A fitted model's guesses

ML-r2SCAN+rVV10 gives amorphous Zr69Ge15Mg16 oxide (remark: a learned potential made the glass) a formation energy of -3.3 eV atom⁻¹.
ML-DFT-r2SCAN predicts that amorphous FeAlTaB (atomic ratio Fe:Al:Ta:B = 66:17:3:14) (remark: a learned potential made the glass) has a formation energy of 0.0 eV atom⁻¹.
ML-DFT-r2SCAN predicts that amorphous NiTiCoNb (atomic ratio Ni:Ti:Co:Nb = 54:27:10:9) (remark: a learned potential made the glass) has a formation energy of -0.2 eV atom⁻¹.
ML-r2SCAN+rVV10 predicts that amorphous Si–Mg–O–N (24.2 at.% Si, 22.3 at.% Mg, 19.3 at.% O and 34.3 at.% N) (remark: a learned potential made the glass) has a formation energy of -1.8 eV atom⁻¹.
ML-r2SCAN+rVV10 gives amorphous Ti65Nb18Pd17 oxide (remark: a learned potential made the glass) a formation energy of -2.9 eV atom⁻¹.
ML-r2SCAN+rVV10 gives amorphous Al–Li–Y–O (31.2 at.% Al, 8.2 at.% Li, 3.9 at.% Y and 56.7 at.% O) (remark: a learned potential made the glass) a formation energy of -3.2 eV atom⁻¹.
ML-r2SCAN+rVV10 gives amorphous HfN (atomic ratio Hf:N = 93:7, 2.149 g/cc) (remark: a learned potential made the glass) a formation energy of 0.0 eV atom⁻¹.
ML-r2SCAN+rVV10 predicts that amorphous Si64H20N16 at 2.289 g/cm³ (remark: a learned potential made the glass) has a formation energy of -0.1 eV atom⁻¹.
ML-DFT-r2SCAN predicts that amorphous FeCoZrP (atomic ratio Fe:Co:Zr:P = 39:30:17:14) (remark: a learned potential made the glass) has a formation energy of -0.2 eV atom⁻¹.
ML-r2SCAN+rVV10 predicts that amorphous La–Al–O (37.6 at.% La, 2.4 at.% Al and 60 at.% O) (remark: a learned potential made the glass) has a formation energy of -3.6 eV atom⁻¹.
ML-r2SCAN+rVV10 predicts that amorphous Hf46H30Mg24 oxynitride with 79% N (remark: a learned potential made the glass) has a formation energy of -1.8 eV atom⁻¹.
ML-DFT-r2SCAN predicts that amorphous Fe44Co23Al17B16 (remark: a learned potential made the glass) has a formation energy of -0.1 eV atom⁻¹.
ML-r2SCAN+rVV10 predicts that amorphous Al–Ti–Bi–O (23.3 at.% Al, 12.4 at.% Ti, 1.9 at.% Bi and 62.5 at.% O) (remark: a learned potential made the glass) has a formation energy of -3.2 eV atom⁻¹.
ML-r2SCAN+rVV10 gives amorphous SnTeSe (atomic ratio Sn:Te:Se = 47:49:4) (remark: a learned potential made the glass) a formation energy of -0.1 eV atom⁻¹.
ML-r2SCAN+rVV10 predicts that amorphous Ta67Co28Ni5 oxide (remark: a learned potential made the glass) has a formation energy of -2.8 eV atom⁻¹.
ML-r2SCAN+rVV10 gives amorphous Al–Sn–Zn–Si–O (17.3 at.% Al, 13.5 at.% Sn, 4.1 at.% Zn, 2.6 at.% Si and 62.4 at.% O) (remark: a learned potential made the glass) a formation energy of -2.4 eV atom⁻¹.
ML-r2SCAN+rVV10 gives amorphous Y–Si–Ta–O–N (19.9 at.% Y, 13.9 at.% Si, 3.8 at.% Ta, 53.1 at.% O and 9.4 at.% N) (remark: a learned potential made the glass) a formation energy of -3.2 eV atom⁻¹.
ML-DFT-r2SCAN gives amorphous FeSiB (atomic ratio Fe:Si:B = 87:2:11) (remark: a learned potential made the glass) a formation energy of 0.1 eV atom⁻¹.
ML-r2SCAN+rVV10 predicts that amorphous La–B–Si–O (21.9 at.% La, 8.4 at.% B, 8.1 at.% Si and 61.6 at.% O) (remark: a learned potential made the glass) has a formation energy of -3.4 eV atom⁻¹.
ML-r2SCAN+rVV10 predicts that amorphous Y54B30P16 oxide (remark: a learned potential made the glass) has a formation energy of -3.3 eV atom⁻¹.
ML-r2SCAN+rVV10 predicts that amorphous Sn–Zn–Si–In–O (16.6 at.% Sn, 10.6 at.% Zn, 5.3 at.% Si, 5.3 at.% In and 62.3 at.% O) (remark: a learned potential made the glass) has a formation energy of -1.9 eV atom⁻¹.
ML-r2SCAN+rVV10 gives amorphous Sb16Te71Se13 (remark: a learned potential made the glass) a formation energy of 0.1 eV atom⁻¹.
ML-r2SCAN+rVV10 predicts that amorphous Sb70Ge15Si15 oxide (remark: a learned potential made the glass) has a formation energy of -1.7 eV atom⁻¹.
ML-r2SCAN+rVV10 gives amorphous C38B45Si10N7 at 2.921 g/cm³ (remark: a learned potential made the glass) a formation energy of 0.2 eV atom⁻¹.
ML-r2SCAN+rVV10 gives amorphous Fe74Zr26 oxynitride with 63% N (remark: a learned potential made the glass) a formation energy of -1.2 eV atom⁻¹.
ML-r2SCAN+rVV10 predicts that amorphous Si–Al–Sr–O (17.5 at.% Si, 12.9 at.% Al, 7.6 at.% Sr and 62 at.% O) (remark: a learned potential made the glass) has a formation energy of -3.2 eV atom⁻¹.
ML-r2SCAN+rVV10 gives amorphous Al–Zr–Si–O–N (33.1 at.% Al, 7.8 at.% Zr, 2.6 at.% Si, 28.2 at.% O and 28.2 at.% N) (remark: a learned potential made the glass) a formation energy of -2.3 eV atom⁻¹.
ML-r2SCAN+rVV10 predicts that amorphous In–Sn–Al–O (26.9 at.% In, 8.1 at.% Sn, 3.5 at.% Al and 61.6 at.% O) (remark: a learned potential made the glass) has a formation energy of -1.9 eV atom⁻¹.
ML-r2SCAN+rVV10 gives amorphous Si79B11N10 at 3.281 g/cm³ (remark: a learned potential made the glass) a formation energy of 0.2 eV atom⁻¹.
ML-r2SCAN+rVV10 gives amorphous Sn44Sb43Si13 oxide (remark: a learned potential made the glass) a formation energy of -1.8 eV atom⁻¹.
ML-r2SCAN+rVV10 gives amorphous AsSbTe (atomic ratio As:Sb:Te = 8:46:46) (remark: a learned potential made the glass) a formation energy of 0.0 eV atom⁻¹.
ML-r2SCAN+rVV10 predicts that amorphous B–Hf–Ta–O (19.9 at.% B, 13 at.% Hf, 3.2 at.% Ta and 63.9 at.% O) (remark: a learned potential made the glass) has a formation energy of -3.0 eV atom⁻¹.